Approximate values: calculated results with some random noise added.

Method: approximate HSE; property: binding energy of the complex (energy released on pairing) for neutral pair from neutral constituents; structure: Sn on Ga's site next to a vacancy of Zn in InGaZnO4 (P2/m, an ordered alloy) (remark: the host may rearrange around v_Zn(0)); value: 2.5 eV.
For the binding energy of the complex (energy released on pairing) for neutral pair from neutral constituents for a substitutional B dopant paired with an O interstitial in Ge, the approximate HSE value is about 0.54 eV.
For Si incorporated on the Hf sublattice paired with a N interstitial in monoclinic HfO2 (remark: N_i can rearrange into a lower defect), the approximate HSE binding energy of the complex (energy released on pairing) for neutral pair from neutral constituents is about 1.47 eV.
Note on Hf on Si's site next to a vacancy of Si in beta-Si3N4 (P63/m) (remark: Hf_Si–v_Si(0) can rearrange into a lower defect; the host may rearrange around Hf_Si–v_Si(0); Hf_Si–v_Si can rearrange into a lower defect; v_Si can rearrange into a lower defect): binding energy of the complex (energy released on pairing) for neutral pair from neutral constituents with approximate HSE is about 1.63 eV.
According to approximate HSE, the binding energy of the complex (energy released on pairing) for neutral pair from neutral constituents for F on O's site next to a vacancy of O in monoclinic HfO2 (P21/c) equals about 0.3 eV.
The predicted binding energy of the complex (energy released on pairing) for neutral pair from neutral constituents for Hf incorporated on the Al sublattice paired with Hf incorporated on the Al sublattice in rhombohedral LaAlO3 (remark: the host may rearrange around Hf_Al–Hf_Al(0)), using approximate HSE, is 1.0 eV.
In this work, the binding energy of the complex (energy released on pairing) for neutral pair from neutral constituents for As incorporated on the Si sublattice paired with a H interstitial in zinc blende SiGe (F-43m, no. 216, atomically ordered alloy) (remark: As_Si–H_i(0) can rearrange into a lower defect; As_Si–H_i can rearrange into a lower defect) at the approximate HSE level is 1.4 eV.
The binding energy of the complex (energy released on pairing) for neutral pair from neutral constituents obtained with approximate HSE for Mg on Ga's site next to S on N's site in wurtzite GaN (P63mc) is 3.79 eV.
Question: For Ga on In's site next to interstitial H in bixbyite In2O3 (Ia-3), what is the binding energy of the complex (energy released on pairing) for neutral pair from neutral constituents in approximate HSE? Answer: about 0.6 eV.
The approximate HSE prediction for the binding energy of the complex (energy released on pairing) for neutral pair from neutral constituents of F on O's site next to Si on Ga's site in InGaZnO4 (P2/m, an ordered alloy) is about -0.13 eV.
Checked the approximate HSE binding energy of the complex (energy released on pairing) for neutral pair from neutral constituents for La incorporated on the Hf sublattice paired with Y incorporated on the Hf sublattice in HfZrO4 (Pc, no. 7, atomically ordered alloy) and got 1.19 eV.
In the approximate HSE description of a Si-on-Hf antisite defect paired with a H interstitial in zircon-type HfSiO4, the binding energy of the complex (energy released on pairing) for neutral pair from neutral constituents is about 2.23 eV.
Evaluating the binding energy of the complex (energy released on pairing) for neutral pair from neutral constituents for Cl incorporated on the O sublattice paired with La incorporated on the Al sublattice in alpha-Al2O3 (R-3c, no. 167) with approximate HSE gives about 0.49 eV.
